Values estimated by a neural network for real and hypothetical materials.

| Formula | Symmetry | Functional | K0 [GPa] |
|---|---|---|---|
| hexagonal Hf2ZrSc9 | P63/mmc | ML-r2SCAN | 66 |